Neural-network predictions for real and hypothetical materials

C14H32Gd2O28 [P-1]; ML-HSE06; estimated lowest direct bandgap: 5.94 eV